1. Hf2Ni/CdZnTe2(110) Schottky junction: ML-r²SCAN interfacial energy 0.40 J/m2
2. VB/Ge(001) Schottky junction: ML-r²SCAN interfacial energy 2.19 J/m2
3. CuZn on 6H-SiC(000-1): ML-r²SCAN interfacial energy 1.94 J/m2
4. ZrW2/4H-SiC(000-1) Schottky junction: ML-r²SCAN interfacial energy 0.66 J/m2
5. ReO3/GaN(0001) Schottky junction: ML-r²SCAN interfacial energy -1.04 J/m2
6. Ni5Ga3 on 4H-SiC(0001): ML-r²SCAN interfacial energy 1.45 J/m2
7. TiB/AlN(000-1) Schottky junction: ML-r²SCAN interfacial energy 2.21 J/m2
8. Cr3Ge/InGaP2(001) Schottky junction: ML-r²SCAN interfacial energy 1.32 J/m2
9. Rh2P/3C-SiC(110) Schottky junction: ML-r²SCAN interfacial energy 1.86 J/m2
10. PdGa on GaP(001): ML-r²SCAN interfacial energy 1.14 J/m2
11. TaRu on BP(110): ML-r²SCAN interfacial energy 1.07 J/m2
12. TiCu2Al on CdS(0001): ML-r²SCAN interfacial energy 0.00 J/m2